Estimates from a network trained on simulations.

Au1 O2 Sc4 Sn1 (P-6m2) / ML-r2SCAN / visible light transmittance of a 10 nm film 31.8 %
C1 Nb4 Pt2 (Fd-3m) / ML-r2SCAN / visible light transmittance of a 10 nm film 18.6 %
Ag1 Ge3 Pd2 Se8 (R3m) / ML-r2SCAN / visible light transmittance of a 10 nm film 34.3 %
Au1 Fe1 Sn4 (P4/mmm) / ML-r2SCAN / visible light transmittance of a 10 nm film 15.1 %
Cu8 Dy6 Ga3 Ge1 Y2 (P4/mbm) / ML-r2SCAN / visible light transmittance of a 10 nm film 32.0 %
RuCoBiAl (F-43m) / ML-r2SCAN / visible light transmittance of a 10 nm film 23.6 %
Ca2 O1 Sn1 (Fm-3m) / ML-r2SCAN / visible light transmittance of a 10 nm film 55.1 %
Ge8 In3 Sn3 (Immm) / ML-r2SCAN / visible light transmittance of a 10 nm film 12.4 %
Ga1 Mn4 Zn3 (Im-3m) / ML-r2SCAN / visible light transmittance of a 10 nm film 36.3 %
Ag4 Ba2 Ga3 Zn1 (P-4m2) / ML-r2SCAN / visible light transmittance of a 10 nm film 30.7 %
Sc2Ti3Ni6Pd3Pt9N9 (C2/m) / ML-r2SCAN / visible light transmittance of a 10 nm film 25.1 %
Pt3ZnGa2 (P21/m) / ML-r2SCAN / visible light transmittance of a 10 nm film 29.9 %
Au1 Nb1 Ti2 (P4/mmm) / ML-r2SCAN / visible light transmittance of a 10 nm film 21.4 %
C2 Cu1 Hf1 Nb4 (P-6m2) / ML-r2SCAN / visible light transmittance of a 10 nm film 25.9 %
Ca2Ga4AlGe3 (P-4m2) / ML-r2SCAN / visible light transmittance of a 10 nm film 15.8 %
VPtIr2 (Ama2) / ML-r2SCAN / visible light transmittance of a 10 nm film 7.02 %
Ge2 Ni1 Pt9 Si4 (P4/nbm) / ML-r2SCAN / visible light transmittance of a 10 nm film 20.3 %
Cu1 Ge2 La2 Rh1 (P-6m2) / ML-r2SCAN / visible light transmittance of a 10 nm film 43.1 %
Ca1 Mg10 Y1 (Pmmm) / ML-r2SCAN / visible light transmittance of a 10 nm film 22.1 %
TiPd3Au2 (R-3m) / ML-r2SCAN / visible light transmittance of a 10 nm film 13.7 %
Al1 Hf1 Pd1 Pt1 (F-43m) / ML-r2SCAN / visible light transmittance of a 10 nm film 51.1 %
Cu4 Pt2 Y3 (C2/m) / ML-r2SCAN / visible light transmittance of a 10 nm film 34.0 %
Au3 La2 Sr1 (P4/mmm) / ML-r2SCAN / visible light transmittance of a 10 nm film 44.7 %
Al1 Cu1 In1 Rh1 (P3m1) / ML-r2SCAN / visible light transmittance of a 10 nm film 34.0 %